Properties predicted by machine learning for possibly hypothetical materials (not calculations):

CaBi2Sn (No. 123) was studied in ML-r2SCAN+rVV10, where its ρ0 × λ equals 11 ×10⁻¹⁶ Ω m². EuZn2Sb2 (No. 164) was studied in ML-r²SCAN, where its transport spin polarization Pt equals 38 %. Within ML-r²SCAN, BaZnGa (No. 187) is found to have an ε1 at 633 nm of -7. W3Ni3Ge (No. 227) was studied in ML-r²SCAN, where its F_vib including zero-point energy at 50 K equals 33 meV/atom. Within ML-r2SCAN+rVV10, C11H13ClN2O (No. 2) is found to have a hole density-of-states effective mass of 8 mₑ. InAs0.375P0.625/CdSe0.6875Te0.3125 on GaSb(001) was studied in ML-HSE06+SOC, where its estimated energy gap of the second layer equals 1.0 eV. Li2CoMn3O8 (No. 12) was studied in ML-r2SCAN+U, where its Weiss constant θ equals 39 K. Within ML-r²SCAN, Na2ZrSnS6O7 (No. 2) is found to have an optical polarizability of 36 Å³ per formula unit. LiRaAs (No. 62) was studied in ML-r2SCAN+SOC, where its spin splitting of the conduction band equals 0 meV. glassy Al–C–O–H (19 at.% Al, 17 at.% C, 12 at.% O and 52 at.% H, 2.284 g/cc) was studied in ML-r2SCAN+rVV10 (remark: a learned potential made the glass; the potential biases the coordination), where its average coordination number equals 4. Within ML-r2SCAN+U, Ag3MnF8 (No. 1) is found to have an amorphous limit of the lattice thermal conductivity of 0.59 W m⁻¹ K⁻¹. V14RhBa (No. 65) was studied in ML-r²SCAN, where its C_abs/V of a small sphere in water (400–700 nm) equals 11 μm²/μm³. Within ML-r²SCAN, Sr2Rh3As (Fmmm) is found to have an avg. Im ε_inter for λ from 800 to 2500 nm of 30. Within ML-r²SCAN, VRuIrGa (F-43m) is found to have a Fermi-level density of states of 0.7 per eV per atom. Within ML-r²SCAN, Mn6InSnIr6Ru2 (No. 225) is found to have a universal anisotropic index of 0.4. NSc3Pt4 (P4/mmm) was studied in ML-r²SCAN, where its ρ0 × λ equals 12 ×10⁻¹⁶ Ω m². IrBe2Ag (No. 225) was studied in ML-r²SCAN, where its Fermi-level density of states equals 0.25 per eV per atom. Within ML-r²SCAN, IrPtZn2 (No. 123) is found to have a plasma frequency along the direction where it is lowest of 5.8 eV. ordered ThSe0.5S1.5 (No. 164) was studied in ML-r2SCAN+rVV10, where its bulk modulus (K) equals 47 GPa. Co3Ni24Ge5 (No. 47) was studied in ML-r²SCAN, where its modulus of the electron spin polarization P(EF) equals 57 %. Y2IrPdSi4 (No. 8) was studied in ML-r²SCAN, where its resistivity scaling figure of merit ρλ for the best axis equals 13 ×10⁻¹⁶ Ω m². ordered MnSe0.875S0.125 (No. 216) was studied in ML-r²SCAN, where its maximum longitudinal piezoelectric voltage coefficient equals 35 mV m/N. Within ML-r²SCAN, Y2Ir3Sn (No. 194) is found to have a plasma frequency along the direction where it is lowest of 2.5 eV. NaKPtAs2 (No. 79) was studied in ML-r2SCAN+rVV10, where its density-of-states mass of conduction electrons equals 1.8 mₑ.